Approximate values from a learned model for possibly hypothetical materials (not simulated directly).

the La4IN2Cl3O9(130) surface (Pnma) was studied in ML-r2SCAN+U, where its surface energy σ equals 0.4 J/m^2.